# Predictions of a model fitted to DFT for known or invented materials

Q: What does ML-r²SCAN give for Si(001) with a Mg₂Y overlayer, with segregated Te?
A: The specific interface energy γ_i is -0.36 J m⁻².

Q: What does ML-r²SCAN give for GaSb(110) with a Nb₅Si₃ overlayer?
A: The specific interface energy γ_i is 1.25 J m⁻².